Estimates for ideal, clean interfaces

estimated r2SCAN+rVV10 predicts that hexagonal ZrNi3(10-10) deposited on hcp Er(10-11) has a work of separation per unit area of 3.82 J/m^2.
estimated r2SCAN+rVV10 gives Fm-3m Co(110) on Pm-3m HoHg(110) a work of separation per unit area of 3.05 J/m^2.
estimated r2SCAN+rVV10 predicts that tetragonal Nb3Si2(100) deposited on fcc Cu(110) has a work of separation per unit area of 3.77 J/m^2.
estimated r2SCAN+rVV10 predicts that Cmcm CrB(010) on Fd-3m Ti2C(100) has a work of separation per unit area of 4.11 J/m^2.
estimated r2SCAN+rVV10 predicts that rhombohedral Ti8C5(01-12) deposited on hexagonal NbN(10-10) has a work of separation per unit area of 2.57 J/m^2.
estimated r2SCAN+rVV10 predicts that hexagonal Hf(10-11) deposited on cubic CsH(100) (remark: this method failed a lab check: work of separation) has a work of separation per unit area of 1 J/m^2.
estimated r2SCAN+rVV10 gives R-3m Ti8C5(01-15) on P63/mmc Ti2GaN(0001) a work of separation per unit area of 3.92 J/m^2.
estimated r2SCAN+rVV10 gives A15 W(100) deposited on orthorhombic BiVO4(010) (remark: this method failed a lab check: work of separation) a work of separation per unit area of 2.64 J/m^2.
estimated r2SCAN+rVV10 predicts that rhombohedral MnTiO3(01-12) deposited on anosovite-type Ta3N5(110) has a work of separation per unit area of 1.66 J/m^2.
estimated r2SCAN+rVV10 predicts that cubic V3Sb(111) deposited on cubic CeO2(111) (remark: this method failed a lab check: work of separation) has a work of separation per unit area of 3.39 J/m^2.
estimated r2SCAN+rVV10 predicts that P63/mmc Ti2InN(10-10) on Pm-3m Sc3InN(110) has a work of separation per unit area of 1.52 J/m^2.
estimated r2SCAN+rVV10 gives trigonal TiTe2(0001) deposited on tetragonal ZnF2(110) (remark: this method failed a lab check: work of separation) a work of separation per unit area of 0.27 J/m^2.
estimated r2SCAN+rVV10 predicts that orthorhombic Pb2OClF(010) deposited on cubic BaO(100) has a work of separation per unit area of 0.33 J/m^2.
estimated r2SCAN+rVV10 gives hexagonal SrCuAs(10-12) deposited on tetragonal La2Pd2O5(100) a work of separation per unit area of 1.18 J/m^2.
estimated r2SCAN+rVV10 predicts that B2 TmTl(110) deposited on cubic CdTe(110) (remark: this method failed a lab check: work of separation) has a work of separation per unit area of 1.16 J/m^2.
estimated r2SCAN+rVV10 gives hexagonal VB2(10-12) deposited on tetragonal WB(001) a work of separation per unit area of 4.71 J/m^2.
estimated r2SCAN+rVV10 predicts that Pm-3m TiIr3(110) on I4/mcm Ir3Si(101) has a work of separation per unit area of 4.93 J/m^2.
estimated r2SCAN+rVV10 gives Pb(111) deposited on Ti-terminated Ti2SC(0001) (remark: this method has passed no lab check, and failed one on pairs that react) an interface separation energy of 2.6 J/m^2.
estimated r2SCAN+rVV10 gives tetragonal NbP(101) deposited on rhombohedral InSe(0001) (remark: this method failed a lab check: work of separation) a work of separation per unit area of 0.65 J/m^2.
estimated r2SCAN+rVV10 gives tetragonal CoPt(001) deposited on cubic MgPd(111) a work of separation per unit area of 3.25 J/m^2.
estimated r2SCAN+rVV10 gives cubic AlAs(111)B deposited on trigonal Nd2O2S(0001) a work of separation per unit area of 1.39 J/m^2.
estimated r2SCAN+rVV10 gives Pm-3m Pd3Sn(111) on P4/nmm InBi(102) a work of separation per unit area of 1.6 J/m^2.
estimated r2SCAN+rVV10 gives hexagonal AgCoO2(10-10) deposited on tetragonal MnO2(110) a work of separation per unit area of 0.93 J/m^2.
estimated r2SCAN+rVV10 gives hexagonal PdTe(10-10) deposited on hexagonal YSi2(11-20) a work of separation per unit area of 0.76 J/m^2.
estimated r2SCAN+rVV10 predicts that anti-ThCr2Si2-type La2BiO2(101) deposited on tetragonal Ta3B2(100) has a work of separation per unit area of 2.16 J/m^2.
estimated r2SCAN+rVV10 gives face-centered cubic Pd(100) deposited on L12 Ni3Si(110) a work of separation per unit area of 4.19 J/m^2.
estimated r2SCAN+rVV10 predicts that cubic PbSe(100) deposited on cubic BaZrO3(110) has a work of separation per unit area of 0.86 J/m^2.
estimated r2SCAN+rVV10 gives hexagonal TaB2(10-11) deposited on B2 HoHg(110) a work of separation per unit area of 2.51 J/m^2.
estimated r2SCAN+rVV10 gives cubic Ir(110) deposited on β-Co(111) a work of separation per unit area of 5.05 J/m^2.
estimated r2SCAN+rVV10 predicts that Pm-3m Ni3Ge(111) on P-3m1 PtSe2(0001) has a work of separation per unit area of 1.31 J/m^2.
estimated r2SCAN+rVV10 gives orthorhombic LaRhO3(100) deposited on orthorhombic perovskite YScO3(001) a work of separation per unit area of 3.33 J/m^2.
estimated r2SCAN+rVV10 predicts that β-Co(100) deposited on orthorhombic Cu2ZnSiS4(010) (remark: this method failed a lab check: work of separation) has a work of separation per unit area of 1.39 J/m^2.